Machine-learning estimates, not calculations

According to ML-r2SCAN+rVV10, a thallium(0001)/orthorhombic perovskite-type lanthanum gallate (010) stack (remark: this method failed a lab check: a work of adhesion's change between two substrates) has a W_sep of 1.3 J/m². According to ML-r2SCAN+rVV10, I-42d CaGeN2(100) on P42/nmc ZrO2(001) has a W_sep of 2.1 J/m². At the ML-r2SCAN+rVV10 level, Pna21 CdP2(110) on R-3 CaSnF6(01-12) shows a W_sep of 0.5 J/m². According to ML-r2SCAN+rVV10, palladium sulfide (110) (P4₂/m) grown on ScPtSb(110) (F4̄3m) has a W_sep of 1.5 J/m². At the ML-r2SCAN+rVV10 level, ditantalum silicide (101) (I4/mcm) grown on tungsten(111) (Im3̄m) shows a W_sep of 5.1 J/m². At the ML-r2SCAN+rVV10 level, Ga₂AsP(100) (P4̄m2) [zincblende (110)] grown on gallium nitride (112̄0) (P6₃mc) shows a W_sep of 1.5 J/m². At the ML-r2SCAN+rVV10 level, P-62m TaN(10-11) on P4/nmm WO3(001) (remark: this method failed a lab check: work of separation) shows a W_sep of 1.7 J/m². At the ML-r2SCAN+rVV10 level, P63/mmc Ti2AlC(0001) on Pm-3m YbIn(100) shows a W_sep of 3.3 J/m². At the ML-r2SCAN+rVV10 level, hafnium digermanide (010) (Cmcm) grown on zinc gallium telluride (100) (I4̄) (remark: this method failed a lab check: work of separation) shows a W_sep of 0.9 J/m². At the ML-r2SCAN+rVV10 level, ZrMo₂(110) (Fd3̄m) grown on titanium aluminide (001) (P4/mmm) shows a W_sep of 4.4 J/m². At the ML-r2SCAN+rVV10 level, dimolybdenum boride (211) (I4/mcm) grown on CuAu(110) (P4/mmm) shows a W_sep of 3.4 J/m². According to ML-r2SCAN+rVV10, CoGa(110) (Pm3̄m) grown on CoGa₃(100) (P4₂/mnm) has a W_sep of 2.6 J/m². At the ML-r2SCAN+rVV10 level, Pm-3m HoTl(110) on Im-3m Li(100) shows a W_sep of 1.5 J/m². According to ML-r2SCAN+rVV10, P6/mmm LaGa2(10-12) on Pm-3m Sr3BiN(110) (remark: this method failed a lab check: work of separation) has a W_sep of 1.3 J/m². At the ML-r2SCAN+rVV10 level, LaRu₂(111) (Fd3̄m) grown on Sr₃Ti₂O₇(001) (I4/mmm) (remark: this method failed a lab check: work of separation) shows a W_sep of 1.2 J/m². At the ML-r2SCAN+rVV10 level, gold(100) (Fm3̄m) grown on niobium diselenide (0001) (P6₃/mmc) shows a W_sep of 1.3 J/m².